We used a machine-learned model to estimate what the named method would give for every value below; these are not calculations or measurements. Some random noise has been added.

For Au(001) deposited over 11.0 atoms of S per square nanometre on In2O3(110) (bixbyite structure) (remark: this method failed a lab check: a work of adhesion's change between two substrates), ML-estimated r²SCAN+rVV10 gives the relaxed separation work (lower of the values for leaving the impurity on the film or on the substrate) as 0.89 J/m².
Applied to the Ag(001)/CoSi2(111) (fluorite structure) boundary decorated with Cr at an areal density of 8.2 nm^-2 (remark: not checked against measurements), ML-estimated r²SCAN gives the work of adhesion (energy per area to part the interface into relaxed surfaces, leaving the impurity where the energy is lower) as 1.8 J/m².
We report the ML-estimated r²SCAN relaxed work of separation for a film of Sr(001) on SnO(001) (litharge structure) with Si impurities at 3.5e14 cm⁻² at the interface (remark: not checked against measurements) as about 0.4 J/m².
Entry for the NiAl(110)/BeAl2O4(100) (olivine structure) stack with S at a coverage of 0.62 ML between the layers (remark: this method failed a lab check: a work of adhesion's change between two substrates): ML-estimated r²SCAN+rVV10 impurity-modified work of separation = 0.8 J/m².
